| Compound | Space group | Functional | Remark | Predicted aV (lowest direct gap) [eV] |
|---|---|---|---|---|
| KScGeO4 | No. 62 | ML-DFT (r2SCAN) | - | -4.06 |
| Ca3P4 | No. 43 | ML-r2SCAN+rVV10 | - | 1.38 |
| AgAsB2Se4 | I-4 | ML-DFT (r2SCAN) | - | 0.37 |
| KBrF | No. 139 | ML-r2SCAN+rVV10 | - | -0.37 |
| SrPd(SeO3)2 | No. 15 | ML-DFT (r2SCAN) | - | 0.08 |
| SrCaTiAl2SeO11 | No. 2 | ML-DFT (r2SCAN) | - | -2.80 |
| CrRhBr6 | No. 5 | ML-r2SCAN+U+rVV10 | - | 0.53 |
| C11H9NO2Se | No. 2 | ML-DFT (r2SCAN) | - | 1.42 |
| Pr3Cu3Sb4 | No. 220 | ML-DFT (r2SCAN) | 4f levels left out | -0.52 |
| Ni17Ga6O26 | No. 1 | ML-r2SCAN+U | - | -3.96 |
| GeSr2S4O16 | P21/c | ML-r2SCAN+U | - | -2.98 |
| TiGeO4 | No. 36 | ML-r2SCAN+rVV10 | - | -0.84 |
| Sr3ZrTi2O9 | P-3m1 | ML-DFT (r2SCAN) | - | -2.75 |
| La2Si3BNO9 | No. 129 | ML-DFT (r2SCAN) | - | -4.22 |
| Tl4CuV5O15Cl | No. 2 | ML-DFT (r2SCAN) | - | 1.37 |
| Ag2MgHfO4 | No. 14 | ML-DFT (r2SCAN) | - | -2.19 |